Estimates, from a fitted model

For each compound: ML-estimated fundamental band gap [eV]; ML-estimated Debye temperature [K]
O$_5$ScSiSm: 5.9, 515
Cl$_9$O$_2$Pr$_4$Rb$_2$: 5.4, 211
Ge$_6$NaO$_{27}$Se$_2$Yb$_7$: 3.8, 413
BaH3NO5: 4.4, 269
HgNRb: 0.9, 148
Mg0.8Cd0.2Cl2: 6.5, 250
CoTe$_{0.1995}$S$_{1.1305}$: 0.42, 387
Ag$_7$Pt$_3$S$_8$Sc: 1.0, 185
Ca$_5$OS$_4$: 4.4, 426
Sr$_{0.7}$Ba$_{0.3}$AgP: 1.1, 266
CsPbI0.28Br2.72: 2.3, 118
BCaGdO$_4$: 6.2, 446
Ca$_3$O$_{16}$Se$_4$V$_2$: 2.9, 364
Mo$_{0.32}$W$_{0.68}$S$_2$: 2.0, 274
Li2In3AgS0.18Se5.82: 1.8, 203
KSbTe$_2$: 0.50, 163